Surrogate-model predictions

Formula & Symmetry & System & Functional & Migration barrier [eV] \\
\hline
bulk 2H-WSe₂ & - & Ga hopping between interstitial positions, q=+1 & surrogate HSE06 hybrid DFT & 1.38 \\
zinc blende BAs & - & Mo hopping between interstitial positions, q=+3 & ML-estimated HSE06 hybrid DFT & 2.89 \\
3C-SiC & - & S hopping between interstitial positions, q=-2 & ML-estimated r2SCAN meta-GGA & 1.89 \\
anatase TiO₂ & - & Bi hopping between interstitial positions, q=+3 & ML-predicted HSE06 hybrid DFT & 1.34 \\
ZnTe & F-43m & Pt migration by the interstitial mechanism, zinc-blende, charge +2 & surrogate r2SCAN meta-GGA & 0.78 \\
rutile SnO₂ & - & As hopping between interstitial positions, q=+1 & ML-r2SCAN meta-GGA & 0.73 \\
tetragonal SrTiO₃ & - & F–vacancy pair moving on the O sublattice, q=+3 & ML-predicted HSE06 hybrid DFT & 0.66 \\
zinc blende GaSb & - & Y hopping between interstitial positions, q=+1 & estimated HSE06 hybrid DFT & 1.3 \\
corundum Al₂O₃ & - & Zn hopping between interstitial positions, q=0 & surrogate HSE06 hybrid DFT & 1.5 \\
fluorite-type NiSi₂ & - & Sn–vacancy pair moving on the Ni sublattice & ML-r2SCAN meta-GGA & 3.64 \\
fluorite-type CoSi₂ & - & S–vacancy pair moving on the Si sublattice & estimated r2SCAN meta-GGA & 2.14 \\
Sc2O3 & Ia-3 & B migration by the interstitial mechanism, bixbyite, charge -1 & ML-estimated r2SCAN meta-GGA & 2 \\
bulk 2H-WS₂ & - & F hopping between interstitial positions, q=+1 & ML-r2SCAN meta-GGA & 1 \\
zinc blende CdTe & - & Br hopping between interstitial positions, q=+1 & ML-predicted r2SCAN meta-GGA & 0.81 \\
diamond-cubic Si & - & Nb hopping between interstitial positions, q=0 & ML-predicted HSE06 hybrid DFT & 2.25 \\
rock salt MgO & - & S hopping between interstitial positions, q=-2 & ML-r2SCAN meta-GGA & 1.66 \\
ordered crystalline InGaZnO₄ & - & Fe hopping between interstitial positions, q=+1 & ML-predicted r2SCAN meta-GGA & 0.43 \\
ZnS & F-43m & Ga migration by the interstitial mechanism, zinc-blende, charge +3 & ML-predicted HSE06 hybrid DFT & 1.4 \\
SiGe & F-43m & Fe migration by the interstitial mechanism, ordered zinc-blende, charge +3 & estimated r2SCAN meta-GGA & 0.91 \\
AlAs & F-43m & Ga migration by the interstitial mechanism, zinc-blende, charge +1 & surrogate r2SCAN meta-GGA & 1.22 \\
ZrSiO4 & I41/amd & Ag migration by the interstitial mechanism, zircon-type, charge +2 & surrogate r2SCAN meta-GGA & 0.24 \\
rhombohedral LiTaO₃ & - & B hopping between interstitial positions, q=+1 & estimated r2SCAN meta-GGA & 1.24 \\
β-Ga₂O₃ & - & P–vacancy pair moving on the O sublattice, q=-1 & ML-predicted r2SCAN meta-GGA & 3.77 \\
ordered zinc blende InGaAs₂ & - & F–vacancy pair moving on the As sublattice, q=+1 & ML-HSE06 hybrid DFT & 2.36 \\